Wherever a method is named below, the value is a machine-learned estimate of what it would give, not a calculation or measurement. Some random noise has been added.

Evaluating the relaxed separation energy per unit area for W (110)/baddeleyite-structured HfO$_2$ ($\bar{1}$11) with a sheet density of 6.9e14 phosphorus atoms per cm² between film and substrate (remark: this method failed a lab check: a work of adhesion's change between two substrates) with ML-estimated r2SCAN+rVV10 gives about 0.97 J/m^2.
Evaluating the interfacial segregation energy for an interstitial molybdenum atom at the interface of SiGe (001) with an overlayer of WSi$_2$ (remark: an idealized interface) with ML-estimated r2SCAN gives about -2.5 eV.
The value we adopt for the ML-estimated r2SCAN dopant segregation energy (best interface site relative to the semiconductor interior, negative if the interface is preferred) of an interface between amorphous La$_{0.6}$Sc$_{0.4}$O$_{1.5}$ and SiGe (001) containing a single fluorine interstitial (remark: an idealized interface; a learned potential made the glass) is -1.65 eV.
Within ML-estimated HSE06, the complex binding energy for neutral pair from neutral constituents (positive if bound) for a pair made of vanadium substituting for Y and Cl substituting for O in cubic yttrium(III) oxide (Ia$\bar{3}$, cubic) comes to 0.1 eV.
Evaluating the relaxed work of separation (impurity left on the energetically preferred surface) for a layer of Ni (111) on a substrate of MgGa$_2$O$_4$ (001) with boron at a dose of 1.0e15 cm^-2 sandwiched between them (remark: not checked against measurements) with ML-estimated r2SCAN gives about 1.8 J/m^2.
For P on Si's site next to interstitial Ni in zinc-blende SiGe (F-43m, an ordered alloy), the binding energy of the complex (neutral defects, energy cost of separating the pair) at the ML-estimated HSE06 level of theory is 0.7 eV.
Question: For MoN (10$\bar{1}$0) coated with Ta (110), with hydrogen at an areal density of 3.1 nm^-2 at the boundary (remark: this method has passed no lab check, and failed one on pairs that react), what is the work of adhesion (energy per area to part the interface into relaxed surfaces, leaving the impurity where the energy is lower) in ML-estimated r2SCAN+rVV10? Answer: 3.9 J/m^2.
According to ML-estimated HSE06, the binding energy (neutral pair relative to its separate neutral parts, positive if bound) for the first-neighbour pair formed by an extra chromium atom on the monolayer and an adsorbed sodium atom in MoSe$_2$ monolayer equals about 1.2 eV.
Applied to a substitutional Mn impurity at the Ga site next to an O interstitial defect in GaAs, ML-estimated HSE06 gives the pair binding energy (neutral defects, positive means attraction) as 0.79 eV.
The predicted segregation energy (best interface site versus semiconductor bulk, negative values favour pile-up) for the Ti_i defect located at the Ge (001)/amorphous Al$_{0.8}$Y$_{0.2}$O$_{1.5}$ boundary (remark: an idealized interface; a learned potential made the glass), using ML-estimated r2SCAN, is -3.2 eV.
For reference, the ML-estimated HSE06 binding energy (positive if they attract) (between neutral defects) for Sn at the Ga position complexed with Zn at the Ga position in 3C-gallium monophosphide is about 2.05 eV.
Turning to a layer of Co (0001) on a substrate of TiO2-terminated SrTiO$_3$ (001) with 5.3e14 hydrogen atoms per square centimetre sandwiched between them (remark: not checked against measurements), the ML-estimated r2SCAN work of separation amounts to 1.1 J/m^2.
The entry for a substitutional Nb atom paired with a Ta interstitial in silicon (Si) records the ML-estimated HSE06 binding energy E_b (neutral defects, energy released on pairing) as 2.0 eV.
Property: E<sub>b</sub> (neutral pair from neutral constituents, positive if bound); system: a Pd-on-Ge substitution neighboring a vanadium interstitial defect in zincblende Si<sub>0.5</sub>Ge<sub>0.5</sub> (ordered alloy phase); ML-estimated HSE06 value: 1.8 eV.
